README: all listed values are machine-learned estimates of what the stated method would give and should not be cited as calculations or measurements. Some random noise has been added.

The short answer is that the ML-predicted r²SCAN+rVV10 relaxed work of separation for the rhodium(001)-on-zinc gallate (001) interface carrying F impurities at 1.0e15 cm⁻² (remark: this method failed a lab check: a work of adhesion's change between two substrates) is 0.85 J m-2.
In the ML-predicted HSE06 description of a Nᵢ-Na_Si pair in tetragonal HfSiO₄ (#141), the pair binding energy (neutral defects, positive = bound) is 5.0 eV.
For the association energy (neutral defects, energy cost of separating the pair) of a manganese atom occupying a silicon lattice site complexed with a vanadium atom occupying a germanium lattice site in zinc blende SiGe (modeled as an ordered alloy), ML-predicted HSE06 yields about 3.07 eV.
Applied to the copper(111)/tungsten disilicide (001) interface after the addition of an amount of Cr equivalent to 3/4 ML (remark: not checked against measurements), ML-predicted r2SCAN gives the impurity-modified work of separation as 3.25 J m-2.
Density functional theory with ML-predicted HSE06 puts the binding energy (positive if they attract) (between neutral defects) for a vanadium substitutional on W paired with a Sc substitutional on W in 2H-tungsten(IV) selenide (#194) at 0.65 eV.
Applied to interstitial N at the junction of molybdenum and silicon(110) (remark: an idealized interface), ML-predicted r2SCAN gives the dopant segregation energy as -1.8 eV.
The ML-predicted HSE06 result for the pairing energy (neutral pair from neutral constituents, positive if bound) of a Li–Cr defect pair (Li_i–Cr_Si) in zinc-blende SiGe (ordered arrangement of the alloy atoms) is 1.5 eV.
The interfacial segregation energy that ML-predicted r2SCAN assigns to the Mn_i defect at the plane of contact between amorphous Al$_{0.8}$Y$_{0.2}$O$_{1.5}$ and germanium(100) (remark: an idealized interface; a learned potential made the glass) is -1.04 eV.
Based on ML-predicted HSE06, the binding energy of the added interstitial for the defect in Ge made by adding an extra Pt atom between lattice sites to the Al3V complex (remark: all defects neutral) is estimated at 4.3 eV.
As for the F_O-Cu_i complex in tetragonal GeO2, the binding energy (positive if they attract) (between neutral defects) with ML-predicted HSE06 comes out at -0.1 eV.
Method: ML-predicted r2SCAN; property: work of separation (relaxed separated slabs minus the joined interface, per unit area, with the impurity on its preferred side); structure: the titanium(0001)/bismuth oxide ($\bar{1}$01) boundary decorated with 9.9e14 atoms/cm² of O (remark: not checked against measurements); value: 3.3 J m-2.
For the relaxed interfacial work of separation of indium(101) on Mo-terminated dimolybdenum boride (001) with B at a dose of 1.4e15 cm^-2 where the two meet (remark: not checked against measurements), ML-predicted r2SCAN yields 1.3 J m-2.
